- weberite-type TaY3O7 (No. 20), F on the O site: ML-r2SCAN with HSE06 band edges (remark: further charges may be stable) ε(+1/0) − E_v 4.1 eV
- MgTiO3 (magnesium titanate) (No. 148), Li on the Mg site: ML-hybrid DFT (HSE06) (remark: further charges may be stable) ε(+1/0) − E_v 0.7 eV
- Bi4TeS5 (No. 12), S monovacancy: ML-DD-RSH-CAM (remark: further charges may be stable) ε(+1/0) − E_v 0.8 eV
- MgRa2C6S6N6 (No. 148), N antisite on the S site: ML-r2SCAN with HSE06 band edges (remark: further charges may be stable) ε(+1/0) − E_v 0.7 eV
- ZnMgO2 (No. 26), N on the O site: ML-r2SCAN with HSE06 band edges (remark: further charges may be stable) ε(+1/0) − E_v 0.9 eV
- SiC (F-43m), N on C's site: ML-r2SCAN with HSE06 band edges (remark: further charges may be stable) ε(+1/0) − E_v 2.2 eV
- GeO2 (germania) (No. 60), Li in an interstitial position: ML-hybrid DFT (HSE06) (remark: further charges may be stable) ε(+1/0) − E_v 4.0 eV
- YCaSe2F (No. 52), F self-interstitial: ML-r2SCAN with HSE06 band edges (remark: further charges may be stable) ε(+1/0) − E_v 0.6 eV